Estimated by a model fitted to DFT

monoclinic HfO2, interstitial Cu atom in the first coordination shell of one N atom in an interstitial position / ML-estimated HSE06 / binding energy (positive if they attract) (Cu_i(+1) + N_i(-1) → Cu_i–N_i(0)) 0.86 eV
4H-SiC, complex of Pd replacing a Si atom and a S atom occupying a C site / estimated HSE06 (remark: shallow levels aren't counted) / (0/-1) level measured from the valence band maximum 3.11 eV